These calculated values have been blurred a little, so none is exact

approximate HSE06 predicts that F_int in the -1 charge state in hexagonal La2O3 has a long-range migration barrier (within the (0 0 1) plane) of 1.43 eV.
approximate HSE06 predicts that mobile interstitial Cr, q = +1 in bulk 2H-WSe2 (unpaired electrons: 5) has a rate-limiting migration barrier (within the (0 0 1) plane) of 1.11 eV.
approximate HSE06 predicts that vacancy-mediated hafnium diffusion in Al2O3 [C2/m] (θ-phase, on Al's site, paired with a vacancy of Al, charge -2) has a hopping barrier for long-range diffusion (along [0 1 0]) of 3.1 eV.